Estimates for ideal, clean interfaces

{"formula": "Al(111)/YVO4(100) (zircon structure)", "xc": "estimated r2SCAN+rVV10", "remark": "this method failed a lab check: a work of adhesion's change between two substrates", "reversible work per unit area to separate the interface into two free surfaces [J m⁻²]": 0.86}
{"formula": "film of cubic Nb3Sn(100) on cubic Ag(100)", "xc": "estimated r2SCAN+rVV10", "work per unit area to separate the interface into two free surfaces [J m⁻²]": 2.59}
{"formula": "Fm-3m NbN(100) on Pmmn Ag3Sn(001)", "xc": "estimated r2SCAN+rVV10", "work per unit area to separate the interface into two free surfaces [J m⁻²]": 1.29}
{"formula": "film of cubic Sc3InN(100) on hexagonal LaGa2(0001)", "xc": "estimated r2SCAN+rVV10", "work per unit area to separate the interface into two free surfaces [J m⁻²]": 2.44}
{"formula": "P4132 Mo3Al2C(100) on Pm-3m ZrRu(100)", "xc": "estimated r2SCAN+rVV10", "work per unit area to separate the interface into two free surfaces [J m⁻²]": 4.81}
{"formula": "Pmc21 AlInN2(010) [wurtzite (10-10)] on I4/mmm Sr2ZnN2(110)", "xc": "estimated r2SCAN+rVV10", "work per unit area to separate the interface into two free surfaces [J m⁻²]": 1.31}
{"formula": "film of cubic YZn(111) on hexagonal CoSn(0001)", "xc": "estimated r2SCAN+rVV10", "work per unit area to separate the interface into two free surfaces [J m⁻²]": 3.47}
{"formula": "film of orthorhombic IrSi(011) on orthorhombic SrSn(010)", "xc": "estimated r2SCAN+rVV10", "work per unit area to separate the interface into two free surfaces [J m⁻²]": 1.52}